| Crystal | Symmetry | Case | Theory | Result |
|---|---|---|---|---|
| tetragonal Rb2UI2Cl4 | I4/mmm, No. 139 | - | ML-r2SCAN+U+rVV10 shifted to the HSE06 gap | direct absorption onset at α = 1 μm⁻¹ 3.54 eV |
| orthorhombic In4As2Se3 | Imm2, No. 44 | neutral V_Se | ML-r²SCAN | change in net magnetic moment per vacancy -0.001 μ_B |